According to ML-r2SCAN, Ta in W at 600 K has a free energy of solute segregation to grain boundaries of -0.22 eV.

At the ML-r2SCAN level, As-doped hcp-Co at 500 K shows a free energy of solute segregation to grain boundaries of -0.51 eV.

According to ML-r2SCAN, Ti alloyed with Re (T = 850 K) has a free energy of solute segregation to grain boundaries of -0.44 eV.

According to ML-r2SCAN, Ag alloyed with Sb (T = 550 K) has a free energy of solute segregation to grain boundaries of -0.17 eV.

At the ML-r2SCAN level, Pb in Rh at 500 K shows a free energy of solute segregation to grain boundaries of -0.89 eV.

According to ML-r2SCAN, Al alloyed with B (T = 900 K) has a free energy of solute segregation to grain boundaries of -0.75 eV.

At the ML-r2SCAN level, Tl in W at 650 K shows a free energy of solute segregation to grain boundaries of -1.88 eV.

According to ML-r2SCAN, Au alloyed with Ni (T = 900 K) has a free energy of solute segregation to grain boundaries of -0.18 eV.

At the ML-r2SCAN level, Pd alloyed with Mn (T = 650 K) shows a free energy of solute segregation to grain boundaries of -0.01 eV.

According to ML-r2SCAN, H in Ru at 650 K has a free energy of solute segregation to grain boundaries of -0.50 eV.

At the ML-r2SCAN level, Pd alloyed with Ga (T = 600 K) shows a free energy of solute segregation to grain boundaries of -0.25 eV.

According to ML-r2SCAN, W alloyed with Fe (T = 600 K) has a free energy of solute segregation to grain boundaries of -0.91 eV.

According to ML-r2SCAN, Ag alloyed with Mn (T = 650 K) has a free energy of solute segregation to grain boundaries of -0.01 eV.

At the ML-r2SCAN level, Ru alloyed with C (T = 900 K) shows a free energy of solute segregation to grain boundaries of -1.03 eV.

At the ML-r2SCAN level, Pd in Au at 600 K shows a free energy of solute segregation to grain boundaries of -0.06 eV.

According to ML-r2SCAN, Al alloyed with Ca (T = 800 K) has a free energy of solute segregation to grain boundaries of -1.06 eV.

According to ML-r2SCAN, Cu alloyed with Sb (T = 600 K) has a free energy of solute segregation to grain boundaries of -0.73 eV.

At the ML-r2SCAN level, Ru alloyed with Co (T = 650 K) shows a free energy of solute segregation to grain boundaries of -0.33 eV.

At the ML-r2SCAN level, Ti in Cu at 750 K shows a free energy of solute segregation to grain boundaries of -0.43 eV.

At the ML-r2SCAN level, Cu alloyed with Li (T = 850 K) shows a free energy of solute segregation to grain boundaries of -0.23 eV.

At the ML-r2SCAN level, Co alloyed with Ca (T = 450 K) shows a free energy of solute segregation to grain boundaries of -1.51 eV.

At the ML-r2SCAN level, N in Ni at 750 K shows a free energy of solute segregation to grain boundaries of -0.82 eV.

According to ML-r2SCAN, Ta alloyed with I (T = 700 K) has a free energy of solute segregation to grain boundaries of -1.23 eV.

According to ML-r2SCAN, Ni alloyed with B (T = 800 K) has a free energy of solute segregation to grain boundaries of -1.59 eV.

According to ML-r2SCAN, Pd alloyed with Bi (T = 550 K) has a free energy of solute segregation to grain boundaries of -0.42 eV.

At the ML-r2SCAN level, Al alloyed with S (T = 700 K) shows a free energy of solute segregation to grain boundaries of -1.04 eV.

At the ML-r2SCAN level, Mo-doped hcp-Co at 650 K shows a free energy of solute segregation to grain boundaries of -0.25 eV.

According to ML-r2SCAN, Mo alloyed with F (T = 900 K) has a free energy of solute segregation to grain boundaries of -2.62 eV.

According to ML-r2SCAN, Ag alloyed with Fe (T = 650 K) has a free energy of solute segregation to grain boundaries of -0.10 eV.

According to ML-r2SCAN, Al alloyed with Te (T = 550 K) has a free energy of solute segregation to grain boundaries of -1.09 eV.

At the ML-r2SCAN level, Se in Cu at 400 K shows a free energy of solute segregation to grain boundaries of -0.86 eV.

At the ML-r2SCAN level, Ni alloyed with K (T = 850 K) shows a free energy of solute segregation to grain boundaries of -1.97 eV.